Pd3Sc on amorphous ZrO2; ML-r²SCAN (remark: a learned potential made the glass; this method failed a lab check); effective workfunction Φ_eff 4.20 eV
a-HfO₂ with a FeIr metal gate, with 4.5 interfacial O atoms per nm²; ML-r²SCAN (remark: a learned potential made the glass; this method failed a lab check); effective workfunction Φ_eff 5.10 eV
a-ZrO₂ with a Ni₃Tc metal gate; ML-r²SCAN (remark: a learned potential made the glass; this method failed a lab check); effective workfunction Φ_eff 4.39 eV
LaTc on amorphous HfO2; ML-r²SCAN (remark: a learned potential made the glass; this method failed a lab check); effective workfunction Φ_eff 3.30 eV
a-ZrO₂ with a largely disordered ScNi metal gate, with 4.5 interfacial O atoms per nm²; ML-r²SCAN (remark: a learned potential made the glass; this method failed a lab check); effective workfunction Φ_eff 3.51 eV
a-SiO₂ with an Ir₃Si metal gate; ML-r²SCAN (remark: a learned potential made the glass; this method failed a lab check); effective workfunction Φ_eff 4.83 eV
a-ZrO₂ with a Pt₃W metal gate; ML-r²SCAN (remark: a learned potential made the glass; this method failed a lab check); effective workfunction Φ_eff 4.72 eV
crystalline AlCr on amorphous HfO2; ML-r²SCAN (remark: a learned potential made the glass; this method failed a lab check); effective workfunction Φ_eff 3.58 eV
a-ZrO₂ with a PtAu metal gate; ML-r²SCAN (remark: a learned potential made the glass; this method failed a lab check); effective workfunction Φ_eff 5.01 eV
a-Al₂O₃ with a Zn₃Ti metal gate; ML-r²SCAN (remark: a learned potential made the glass; this method failed a lab check); effective workfunction Φ_eff 3.82 eV
a-HfO₂ with a Ru₃Ca metal gate; ML-r²SCAN (remark: a learned potential made the glass; this method failed a lab check); effective workfunction Φ_eff 3.38 eV
V3Ba on amorphous HfO2 with 4.5 O/nm² between them; ML-r²SCAN (remark: a learned potential made the glass; this method failed a lab check); effective workfunction Φ_eff 3.33 eV
a-Al₂O₃ with a crystalline NiInN₂ metal gate; ML-r²SCAN (remark: a learned potential made the glass; this method failed a lab check); effective workfunction Φ_eff 4.14 eV
a-HfSiO₄ with a largely disordered CaTi metal gate, with 7 interfacial O atoms per nm²; ML-r²SCAN (remark: a learned potential made the glass; this method failed a lab check); effective workfunction Φ_eff 3.63 eV
a-HfSiO₄ with a HfZr metal gate; ML-r²SCAN (remark: a learned potential made the glass; this method failed a lab check); effective workfunction Φ_eff 3.93 eV
a-Al₂O₃ with a crystalline HfYN₂ metal gate; ML-r²SCAN (remark: a learned potential made the glass; this method failed a lab check); effective workfunction Φ_eff 3.93 eV